Approximate values from a learned model for materials that may not exist

ML-hybrid DFT (HSE06) run on tetragonal Fr2SeI4Cl2 (space group I4/mmm) finished: estimated band gap = 1.93 eV
ML-hybrid DFT (HSE06) run on monoclinic Ba15Y2Te11Se7 (space group C2/m) finished: estimated band gap = 2.21 eV
ML-hybrid DFT (HSE06) run on tetragonal CsHgSb (space group I4/mmm) finished: estimated band gap = 0.75 eV
ML-hybrid DFT (HSE06) run on CuSnAs (space group P-6m2) finished: estimated band gap = 0.00 eV